Q: What does ML-HSE06+SOC give for an In0.3125Al0.6875As/In0.1875Al0.0625Ga0.75Sb heterostructure, strained to AlP (001) (remark: this method failed a lab check)?
A: The conduction-band offset (second layer minus the first layer) is -0.1 eV.

Q: What does ML-r2SCAN+rVV10 with HSE06 band edges give for a Ni_Ge center in Ag2GeTe2Se (Cmc21, orthorhombic) (at the allowed chemical potentials that minimize its formation energy) (remark: further charges may be stable)?
A: The formation energy ΔE_f with the Fermi level at the center of the bandgap is 1.0 eV.

Q: What does ML-r2SCAN+rVV10 with HSE06 band edges give for ML WSi2N4/Nb(100) (remark: this method failed a lab check)?
A: The barrier height Φ_Bn is 0.2 eV.

Task: estimate the ML-DFT (r2SCAN) result for Ta3Au on a-ZrO2 (remark: a learned potential made the glass; this method failed a lab check).
Answer: gate electrode EWF 4.0 eV

Q: What does ML-r2SCAN+rVV10 give for amorphous La46Al35Ge19 oxynitride with 32% N (remark: a learned potential made the glass)?
A: The Young's modulus is 96 GPa.

Task: estimate the ML-r2SCAN with HSE06's shift result for Zr0.34Hf0.29Al0.2Sr0.17O1.73 glass (remark: a learned potential made the glass; this method failed a lab check).
Answer: predicted Tauc gap 5.4 eV

Q: What does ML-r2SCAN with HSE06 band edges give for Ti3Rh5 deposited on GaN(0001) (remark: this method failed a lab check)?
A: The barrier height Φ_Bn is 0.9 eV.

Q: What does ML-r2SCAN+rVV10 give for amorphous B36Si33Hf31 oxide (remark: a learned potential made the glass)?
A: The density is 4.3 g cm⁻³.

Task: estimate the ML-DFT (r2SCAN) result for LaS on ZnSe(001).
Answer: specific interface energy γ_i -0.5 J m⁻²

Task: estimate the ML-DFT (r2SCAN) result for Sc2Pt on CdSe(10-10).
Answer: specific interface energy γ_i -1.0 J m⁻²

Task: estimate the ML-DFT (r2SCAN) result for La7Rh35Pb (P-62m, hexagonal).
Answer: predicted band gap 0.0 eV

Q: What does ML-DFT (r2SCAN) give for LaGe2 (P321)?
A: The α_V/3 at room temperature is 14 ppm/°C.